Estimates from a network trained on simulations for known or invented materials (not calculations)

(100)-oriented ordered Mg$_{0.4}$Hg$_{0.2}$Zn$_{0.4}$Se surface in I$\bar{4}$m2, tetragonal, from the bulk band edges by ML-HSE06 => ionization energy 6.16 eV
(001)-oriented C$_{14}$H$_{15}$IO$_4$S surface in P$\bar{1}$, triclinic, from the bulk band edges by ML-HSE06 => ionization energy 5.96 eV
(010)-oriented BaSrSn$_2$S$_7$ surface in Ama2, orthorhombic, from the bulk band edges by ML-HSE06 => ionization energy 5.47 eV
(11$\bar{2}$)-oriented Fe$_2$Cl$_3$F surface in C2/m, monoclinic, from the bulk band edges by ML-r²SCAN+U => ionization energy 6.31 eV
Sr3MnCo2W3O18 in P21/m, (013) surface, from the bulk band edges by ML-HSE06 => ionization energy 7.65 eV
Li5AgBi3F17 in I41/a, (101) surface, from the bulk band edges by ML-r²SCAN => ionization energy 7.44 eV
SrLa2Te4 in I-42d, (001) surface, from the bulk band edges by ML-r²SCAN+rVV10 => ionization energy 4.63 eV
Pr2Ni2O5 in C2/c, (100) surface, from the bulk band edges by ML-HSE06 (remark: 4f levels left out) => ionization energy 5.29 eV
(01$\bar{1}$3)-oriented MgZn$_2$P$_2$ surface in P$\bar{3}$m1, trigonal, from the bulk band edges by ML-HSE06 => ionization energy 4.63 eV
(110)-oriented Ta$_4$Co$_5$Bi$_5$ surface in I$\bar{4}$, tetragonal, from the bulk band edges by ML-r²SCAN => ionization energy 4.55 eV
Ba4AuNbO8 in Cmmm, (111) surface, from the bulk band edges by ML-r²SCAN => ionization energy 3.83 eV
Mg3Zn2O5 in I4/mmm, (103) surface, from the bulk band edges by ML-r²SCAN => ionization energy 4.71 eV